Zn0.0625Cd0.9375Te/Zn0.3125Cd0.6875Te on Zn0.125Cd0.875Te(001) was studied in ML-HSE06 with spin–orbit coupling (remark: this method failed a lab check), where its VBO (Zn0.0625Cd0.9375Te relative to Zn0.3125Cd0.6875Te) equals 0.0 eV. Within ML-r2SCAN meta-GGA, InW on amorphous HfO2 (remark: a learned potential made the glass) is found to have a work of separation W_sep without relaxation of 0.6 J m-2. Zr13S24 (space group P-1, no. 2) was studied in ML-r2SCAN meta-GGA, where its plasma frequency ω_p equals 1.6 eV. Within ML-r2SCANh, Sr2Hg6ZrTi7O24 (space group R3) is found to have a high-frequency relative permittivity of 5.9. a-Ta-La-Si-O (cation ratio Ta:La:Si = 35:33:32) was studied in an ML model of a learned potential, where its mass density (ρ) equals 5.7 g/cm3. Sc7In15Se3S14 (space group C2/m, no. 12) was studied in ML-r2SCAN+rVV10, where its ΔH_f equals -1.2 eV per atom. 1L-TiS3 on a VN (100) electrode was studied in ML-r2SCAN+rVV10, where its ideal work of separation (unrelaxed) equals 0.8 J m-2. cobalt-magnesium-silicon amorphous alloy (79 at.% Co, 18 at.% Mg and 3 at.% Si) was studied in ML-r2SCAN meta-GGA (remark: a learned potential made the glass), where its formation energy E_f equals 0.1 eV per atom. The (10-14) surface of MgGeO3 (space group R-3) (from the bulk band edges) was studied in ML-HSE06 hybrid DFT, where its ionisation energy equals 9.2 eV. Within an ML model of a dielectric-dependent hybrid with spin–orbit coupling, a BaTiO3/PbSnO3 heterostructure, coherently strained to (001)-oriented PbZr0.75Ti0.25O3 (remark: this method failed a lab check) is found to have a CBO (PbSnO3 relative to BaTiO3) of 0.2 eV. Ca4CdHgAs4 (space group I-4, no. 82) was studied in ML-r2SCAN and r2SCAN+rVV10, where its total (electronic + ionic) dielectric constant equals 20. Within ML-r2SCAN meta-GGA, Sc3Al5Se12 (space group Ia-3d) is found to have an electron effective mass m* of 1.2 m₀. Within ML-r2SCAN with HSE06 band edges, the NbPtSi/Si (111) contact, with Be segregation (remark: this method failed a lab check) is found to have an E_c − E_F at the interface of 0.6 eV. Within ML-r2SCAN+rVV10, Ta6CuTe2Se2Cl19 (space group Pm, no. 6) is found to have a shear elastic modulus of 10 GPa. AgMg (110) on LaAlO3 (11−20) was studied in ML-r2SCAN+rVV10 with HSE06 band edges, where its E_c − E_F at the interface equals 1.1 eV. Rb2TlSbF6 (space group R3, no. 146) was studied in ML-r2SCAN meta-GGA, where its electron effective mass m* equals 1.2 m₀. Within ML-r2SCAN+U, Li2Mn(O2)3 (space group R-3) is found to have a shear elastic modulus of 39 GPa. GeOS (space group P2_1/c, no. 14) was studied in ML-HSE06 hybrid DFT, where its high-frequency relative permittivity equals 3.7. V3Pd on a HfO2 substrate was studied in ML-r2SCAN meta-GGA (remark: a learned potential made the glass; this method failed a lab check), where its effective work function of the metal on the dielectric equals 3.9 eV. CaCdHfS4 (space group P4122) was studied in ML-r2SCAN meta-GGA, where its hole effective mass m_h* equals 1.2 m₀. Within ML-r2SCAN+rVV10 with HSE06 band edges, a native sulfur interstitial in Cd4BeS5 (space group R3m, no. 160) (growth conditions most conducive to defect formation) (remark: further charges may be stable) is found to have a ΔH_f (E_F = E_VBM + E_g/2) of 1.1 eV. Within ML-HSE06 hybrid DFT, NiSi3P4 (space group C2/m, no. 12) is found to have a high-frequency relative permittivity of 14. Within ML-r2SCAN+rVV10, Fd-3m La2Zr2O7(110) on Fd-3m Si(110), fit 3 (remark: this method failed a lab check) is found to have a separation work of 1.2 J m-2. Within ML-r2SCAN+rVV10, Ho2ZnMnS6 (space group Pc, no. 7) (remark: 4f levels left out) is found to have a predicted VBM–CBM gap of 0.3 eV. the Hf5Ga3/InGaAs2 (001) contact was studied in ML-r2SCAN meta-GGA, where its interfacial energy σ equals -0.1 J m-2. K2Tl4O7 (space group P-31m, no. 162) was studied in ML-HSE06 hybrid DFT, where its predicted VBM–CBM gap equals 1.1 eV. Within ML-r2SCAN+rVV10, FrCs5Te3 (space group C2/c) is found to have a ΔH_f of -1.2 eV per atom. crystalline Nb3AlN4 on a HfO2 substrate was studied in ML-r2SCAN meta-GGA (remark: a learned potential made the glass; this method failed a lab check), where its effective work function of the metal on the dielectric equals 4.0 eV. Within ML-HSE06 with spin–orbit coupling, a ZnSeTe (68.75% Te)/Zn0.3125Cd0.6875S0.4375Se0.5625 heterostructure, coherently strained to (001)-oriented InP (remark: this method failed a lab check) is found to have a VBO (ZnSe0.3125Te0.6875 relative to Zn0.3125Cd0.6875S0.4375Se0.5625) of 0.9 eV. C13H17FO3S (space group P2_1, no. 4) was studied in ML-r2SCAN+rVV10, where its hole effective mass m_h* equals 12 m₀. monolayer α-In2Se3 (octahedral In down) on graphite was studied in ML-r2SCAN+rVV10 with HSE06 band edges (remark: this method failed a lab check), where its E_c − E_F at the interface equals -0.2 eV. NaAgZn4Sc2O8 (space group P2/m, no. 10) was studied in ML-r2SCAN meta-GGA, where its direction-averaged coefficient of linear thermal expansion (CLTE) at 300 K equals 7 ×10⁻⁶ K⁻¹.